Estimated by a model fitted to DFT

* monoclinic hafnium oxide (space group No. 14), defect pair of substitutional Cd on the Hf site and substitutional Nb on the Hf site (Cd<sub>Hf</sub>–Nb<sub>Hf</sub>): surrogate HSE06 (remark: shallow levels aren't counted) (−/0) CTL below the CBM 4.76 eV
* β-Ga2O3 (space group C2/m), Zn on Ga's site next to interstitial Mn: surrogate HSE06 (remark: shallow levels aren't counted) (+/2+) CTL below the CBM 2.24 eV
* 4H-silicon carbide, defect pair of substitutional Bi on the Si site and substitutional H on the Si site (Bi<sub>Si</sub>–H<sub>Si</sub>): ML-estimated HSE06 (remark: shallow levels aren't counted) (−/0) CTL below the CBM 1.84 eV